BeLiP (#129), (101) slab | ML-r²SCAN+D4 | surface energy per unit area: 0.62 J m-2
film of Yb$_3$Si$_5$ on AlN(10-10) | ML-r²SCAN with HSE06 band edges (remark: this method failed a lab check) | n-type Schottky barrier: 2.46 eV
rock-salt GdSb(100)/tetragonal MoO$_2$(100) contact | ML-r²SCAN+rVV10 with HSE06 band edges (remark: this method failed a lab check; 4f levels left out) | n-type Schottky barrier: 0.33 eV
CoAu/a-SiO$_2$ | ML-r²SCAN (remark: a learned potential made the glass; this method failed a lab check) | effective metal work function: 4.64 eV